CaAgTeI [R-3m] / ML-r2SCAN+SOC / hole-band spin splitting 0.00 meV
Au₃RhSr₇ [Cm] / ML-r2SCAN / atomic volume 35.2 Å³ per atom
Ca₃BaSb₂O [I4mm] / ML-r2SCAN+rVV10 and r2SCAN / maximum squared thickness-shear coupling factor 4.5 %
ordered AgIn₀.₅Al₀.₅TeS [P4̄] / ML-r2SCAN+rVV10 and r2SCAN / max. longitudinal piezo coefficient d 6.5 pC/N
N₂₄S₄₇H₂₉ glass (2.364 g/cc) / ML-r2SCAN+rVV10 (remark: a learned potential made the glass; the potential biases the coordination) / average coordination number 3.0
Al₈CuSi₈Ge₂Ir₁₁ [P4̄m2] / ML-r2SCAN / atomic volume 14.7 Å³ per atom
Sc₆SiP₂C₃ [P6̄2m] / ML-r2SCAN / Pugh's ratio B/G 1.47
FeIn₆GeAs₃Se₁₀ [F4̄3m] / ML-r2SCAN / N(EF) 0.127 per eV per atom
AlCaSiO₄F [C2/c], substitutional vanadium on the Ca site, under the most favorable growth conditions for the defect / ML-r2SCAN with HSE06 band edges (remark: further charges may be stable) / defect formation energy at the valence band maximum (q = +2) -3.78 eV
Zn0.5625Mg0.4375Se/In0.5625Ga0.4375As on MgS0.375Se0.625(001) / ML-HSE06+SOC / estimated Eg(In₀.₅₆₂₅Ga₀.₄₃₇₅As) 0.65 eV
Ir₅Ag₈Ni₅Sc₂ [Pmn2₁] / ML-r2SCAN / ε2^inter(1.25 eV) 40.1
ordered Ni₃Sn₀.₅Ge₀.₅O₅ [P2/m] / ML-r2SCAN+U and HSE06 / below-gap reflectance 0.122